Wherever a method is named below, the value is a machine-learned estimate of what it would give, not a calculation or measurement. Some random noise has been added.

For Ta at an interstitial site next to interstitial W in InP, we find the ML-predicted HSE06 binding energy (neutral pair relative to its separate neutral parts, positive if bound) to be 2.2 eV.
Turning to the first-neighbour pair formed by Au substituting for Mo and the Br_Se substitutional defect in monolayer MoSe2, the ML-predicted HSE06 complex binding energy (sum of the two neutral formation energies minus that of the neutral pair) amounts to 1.8 eV.
We report the ML-predicted HSE06 binding energy for one C atom in place of a host O atom immediately neighbouring the Pd-on-Zr substitution in ZrO2 (P21/c) (remark: all defects neutral) as about 3.91 eV.
The ML-predicted HSE06 functional places the neutral-pair binding energy for a pair of adjacent defects in α-Al2O3 comprising one Bi atom in place of a host Al atom and a vacant O site at about 3.5 eV.
